These calculated values have been blurred a little, so none is exact

| formula | symmetry | system | method | remark | result |
|---|---|---|---|---|---|
| 4H-SiC | P63mc | B on Si's site next to interstitial H | approximate HSE | at or just beyond a band edge in HSE06 | transition level above valence band (-1/-2) 3.51 eV |
| polar orthorhombic HfO2 | Pca21 | Si–Ta defect pair (SiHf–TaHf) | approximate HSE | the host may rearrange around Si_Hf–Ta_Hf(+3) | binding energy (positive if they attract) (Fermi level at the host's own trapped hole's level) -0.03 eV |
| monoclinic ZrO2 | - | Nb–O defect pair (Nb_Zr–O_i) | approximate HSE | - | transition level above valence band (-1/-2) 4.19 eV |
| wurtzite GaN | - | In–O defect pair (InGa–ON) | approximate HSE | - | binding energy (positive if they attract) (between neutral defects) 0.69 eV |
| HfZrO4 | Pc | C–N defect pair (CO–NO), ordered arrangement of the alloy atoms | approximate HSE | a level of C_O–N_O may be missing | binding energy (positive if they attract) (between neutral defects) 2.37 eV |